- amorphous Ge26Ga17Te37Se20: ML-r2SCAN+D3 (remark: a learned potential made the glass) estimated electronic gap not counting tail states 1.23 eV